Machine-learning estimates, not calculations

P-3m1 Er2O2Se(0001) on Cmcm BaPdS2(110) | surrogate r2SCAN+rVV10 | interface separation energy: 0.45 J/m2